Machine-learning estimates, not calculations

We ran ML-HSE06 on the Ca_In-V_In complex in bixbyite In2O3 (remark: shallow levels aren't counted) and found that its ε(0/-1) referenced to the valence band edge is 1.48 eV.